Surrogate-model predictions

Task: estimate the ML-r2SCAN+rVV10 result for Im-3m Na(100) on Im-3m W(110).
Answer: ideal work of separation 1.29 J m-2

Task: estimate the ML-r2SCAN+rVV10 result for the interface between Y(0001) and La-terminated La2SiO5(010) (remark: this method failed a lab check: a work of adhesion's change between two substrates).
Answer: ideal work of separation 1.44 J m-2

Q: What does ML-r2SCAN+rVV10 give for the interface between Ag(001) and MoO3(100) (remark: this method failed a lab check: a work of adhesion's change between two substrates)?
A: The ideal work of separation is 0.86 J m-2.

Task: estimate the ML-r2SCAN+rVV10 result for BaSnO3(100) grown on Li2S(111).
Answer: ideal work of separation 1.21 J m-2

Task: estimate the ML-r2SCAN+rVV10 result for Pd(100) grown on ZnRh2O4(100) (remark: this method failed a lab check: work of separation).
Answer: ideal work of separation 2.14 J m-2

Q: What does ML-r2SCAN+rVV10 give for NdGa2(0001) grown on LiBr(110) (remark: this method failed a lab check: work of separation)?
A: The ideal work of separation is 0.74 J m-2.

Q: What does ML-r2SCAN+rVV10 give for the interface between Ti(0001) and NiSi(111) (remark: this method has passed no lab check, and failed one on pairs that react)?
A: The ideal work of separation is 4.61 J m-2.

Q: What does ML-r2SCAN+rVV10 give for Fm-3m HfC(100) on P-421c Pd4S(001)?
A: The ideal work of separation is 3.1 J m-2.

Q: What does ML-r2SCAN+rVV10 give for ZrGeTe4(010) grown on Cu3NbS4(110)?
A: The ideal work of separation is 0.44 J m-2.

Q: What does ML-r2SCAN+rVV10 give for SrS(100) grown on tetragonal GeO2(110)?
A: The ideal work of separation is 0.72 J m-2.

Task: estimate the ML-r2SCAN+rVV10 result for Pm-3m BaNbO3(100) on Pnma BeAl2O4(010) (remark: this method failed a lab check: work of separation).
Answer: ideal work of separation 1.45 J m-2

Task: estimate the ML-r2SCAN+rVV10 result for Ti3SiC2(0001) grown on Ba2BiSbO6(10-11) (remark: this method failed a lab check: work of separation).
Answer: ideal work of separation 3.8 J m-2

Task: estimate the ML-r2SCAN+rVV10 result for Pd13Te3(100) grown on NdSb(100).
Answer: ideal work of separation 2.25 J m-2

Task: estimate the ML-r2SCAN+rVV10 result for Zr5Al3C(10-10) grown on WSi2(001).
Answer: ideal work of separation 3.52 J m-2

Q: What does ML-r2SCAN+rVV10 give for AlB2-type YSi2(10-10) grown on monoclinic MoO2(010)?
A: The ideal work of separation is 1.94 J m-2.

Q: What does ML-r2SCAN+rVV10 give for Ti2AlC(0001) grown on RuP2(001) (remark: this method failed a lab check: work of separation)?
A: The ideal work of separation is 4.96 J m-2.